These calculated values have been blurred a little, so none is exact

According to approximate HSE06, the complex formed by an Al substitutional on Y and a Zr substitutional on Y in cubic Y<sub>2</sub>O<sub>3</sub> has a (+/2+) double donor level above the valence band of 0.48 eV. At the approximate HSE06 level, Ti on In's site next to interstitial O in bixbyite In2O3 (space group Ia-3) shows a (-/+) transition level above the valence band of 2.52 eV. According to approximate r2SCAN, interstitial Mo diffusion in WSe<sub>2</sub> (space group P6<sub>3</sub>/mmc, #194) (bulk 2H, 1+ charge state, unpaired electrons: 5) has a migration energy barrier E<sub>m</sub> parallel to the (0 0 1) plane of 1.07 eV. At the approximate HSE06 level, the complex formed by a Mg substitutional on Al and an Y substitutional on Al in corundum (Al<sub>2</sub>O<sub>3</sub>) shows a (+/2+) double donor level below the conduction band of 8.07 eV. At the approximate HSE06 level, the complex formed by a Si substitutional on Hf and a Ti substitutional on Hf in baddeleyite-type HfO<sub>2</sub> (remark: the host may rearrange around Si_Hf–Ti_Hf(+2)) shows a complex binding energy ((Si<sub>Hf</sub>–Ti<sub>Hf</sub>)<sup>2+</sup> from Si<sub>Hf</sub><sup>+</sup> + Ti<sub>Hf</sub><sup>+</sup>, energy released on pairing) of 0.3 eV. At the approximate HSE06 level, the complex formed by a Ge substitutional on Si and the F interstitial in alpha-quartz SiO<sub>2</sub> (space group P3<sub>2</sub>21, #154) (remark: Ge_Si–F_i(+1) can rearrange into a lower defect; Ge_Si–F_i can rearrange into a lower defect; F_i(+1) can rearrange into a lower defect; F_i can rearrange into a lower defect) shows a complex binding energy ((Ge<sub>Si</sub>–F<sub>i</sub>)<sup>+</sup> from Ge<sub>Si</sub><sup>0</sup> + F<sub>i</sub><sup>+</sup>, energy released on pairing) of 0.41 eV. At the approximate HSE06 level, the complex formed by a Mg substitutional on Sc and a N substitutional on O in cubic Sc<sub>2</sub>O<sub>3</sub> shows a complex binding energy ((Mg<sub>Sc</sub>–N<sub>O</sub>)<sup>-</sup> from Mg<sub>Sc</sub><sup>-</sup> + N<sub>O</sub><sup>0</sup>, energy released on pairing) of 0.25 eV. At the approximate HSE06 level, the complex formed by a Ge substitutional on La and a vacant O site in hexagonal La<sub>2</sub>O<sub>3</sub> shows a (3-/-) transition level above the valence band of 4.59 eV. At the approximate HSE06 level, Te on As's site next to interstitial H in zinc-blende GaAs (space group F-43m) shows a complex binding energy (neutral defects, energy released on pairing) of 1.7 eV. At the approximate r2SCAN level, interstitial S diffusion in GeO<sub>2</sub> (space group P3<sub>1</sub>21, #152) (α-quartz, 2+ charge state) shows a ΔE<sub>m</sub> for 3D migration of 1.45 eV. According to approximate HSE06, the complex formed by substitutional O and substitutional O in C (space group Fd-3m, #227) has a (-/0) acceptor level above the valence band of 3.86 eV. At the approximate r2SCAN level, interstitial Co diffusion in Ga<sub>2</sub>O<sub>3</sub> (space group C2/m, #12) (β-phase, 1+ charge state, unpaired electrons: 2) shows a migration barrier along [0 1 0] of 0.25 eV.